These calculated values have been blurred a little, so none is exact.

For the pairing energy for neutral defects (positive if bound) for a defect pair of a Si dopant on a Hf site and a H interstitial (Si$_{Hf}$–H$_{i}$) in ordered Hf$_{0.5}$Zr$_{0.5}$O$_2$ (Pc, ordered alloy phase), the approximate HSE06 value is 0.81 eV.
With the approximate HSE06 functional, the pairing energy for neutral defects (positive if bound) for C on O's site next to Ga on Zr's site in monoclinic ZrO2 (P21/c) works out to about 3.9 eV.
Going by approximate HSE06, the pairing energy for neutral defects (positive if bound) for a defect pair of a N dopant on a C site and a F interstitial (N$_{C}$–F$_{i}$) in 4H-silicon carbide should be about 3.52 eV.
With approximate HSE06, the pairing energy for neutral defects (positive if bound) for a defect pair of a Mg dopant on a Hf site and a Sr dopant on a Hf site (Mg$_{Hf}$–Sr$_{Hf}$) in ferroelectric orthorhombic hafnium oxide (remark: the host may rearrange around Mg_Hf–Sr_Hf(0); the host may rearrange around Mg_Hf(0)) is 1.7 eV.
The approximate HSE06 functional places the pairing energy for neutral defects (positive if bound) for a defect pair of an Al dopant on a Zn site and a H interstitial (Al$_{Zn}$–H$_{i}$) in wurtzite zinc oxide (P6$_3$mc) at 0.0 eV.
Note on C on O's site next to a vacancy of O in HfZrO4 (Pc, an ordered alloy): pairing energy for neutral defects (positive if bound) with approximate HSE06 is about 3.14 eV.
Within approximate HSE06, the pairing energy for neutral defects (positive if bound) for a defect pair of a B dopant on a Be site and a H interstitial (B$_{Be}$–H$_{i}$) in wurtzite beryllium oxide comes to 5.06 eV.
The approximate HSE06 prediction for the pairing energy for neutral defects (positive if bound) of an oxygen–zirconium divacancy (V$_{O}$–V$_{Zr}$) in baddeleyite (zirconia) (remark: the host may rearrange around v_O–v_Zr(0); the host may rearrange around v_Zr(0); v_Zr can rearrange into a lower defect) is about 6.89 eV.
The pairing energy for neutral defects (positive if bound) for a defect pair of a C dopant on an As site and a Si dopant on an As site (C$_{As}$–Si$_{As}$) in zinc-blende gallium arsenide (F-43m), according to approximate HSE06, is about -0.46 eV.
Density functional theory with approximate HSE06 puts the pairing energy for neutral defects (positive if bound) for Al on Ga's site next to a vacancy of O in InGaZnO4 (P2/m, an ordered alloy) at about 0.23 eV.
In this work, the pairing energy for neutral defects (positive if bound) for Se on As's site next to Te on As's site in zinc-blende GaAs (F-43m) at the approximate HSE06 level is about -0.3 eV.
Turning to a defect pair of an O dopant on a N site and a Ga monovacancy (O$_{N}$–V$_{Ga}$) in wurtzite gallium nitride, the approximate HSE06 pairing energy for neutral defects (positive if bound) amounts to about 3.47 eV.
If you need the pairing energy for neutral defects (positive if bound) for Pd on Si's site next to interstitial H in diamond cubic Si (Fd-3m), approximate HSE06 gives 1.40 eV.
